# A fitted model's guesses for known or invented materials

Se2Sr3As4 (P21/c) | ML-r²SCAN+rVV10 | distance to the next valence band 0.003 eV
Hf2ZrCo (R3m) | ML-r2SCAN | permittivity at 633 nm (ε1) -2.2
Al0.3125Ga0.6875P0.75Sb0.25/InAlP (In fraction 0.25) heterojunction, coherently strained to (001)-oriented GaAs | ML-HSE06 + spin-orbit coupling | predicted second layer's gap 2.05 eV
RbBrF4 (Immm) | ML-r²SCAN shifted to the HSE06 gap | refractive index at 589 nm (along c) 1.65